Estimated by a model fitted to DFT

According to ML-estimated r2SCAN+rVV10, Cmcm ZrSi(010) on R-3m PdCoO2(0001) has a work of separation of 4.88 J/m2.

According to ML-estimated r2SCAN+rVV10, Cu3Au(111) in contact with W2B(101) (remark: this method has passed no lab check, and failed one on pairs that react) has a work of separation of 3.76 J/m2.